Surrogate-model predictions for materials that may not exist.

compound; symmetry; case; theory; result
C₈H₂₄As₆BiN₂RbS₁₂; R3̄, no. 148; -; ML-r²SCAN+rVV10; m_h* 6.2 m_0
ErIr2Zn2; I4/mmm; -; ML-r²SCAN; heat of formation -0.56 eV per atom
Np₈Te₃H₈SeS₄; P1̄, no. 2; -; ML-r²SCAN and r²SCAN+rVV10; ε(0) 17.8
Sr₂ScO₃Cl; P4/nmm, no. 129; at 300 K; ML-r²SCAN; lattice contribution to thermal conductivity in the isotopically pure limit 2.75 W m⁻¹ K⁻¹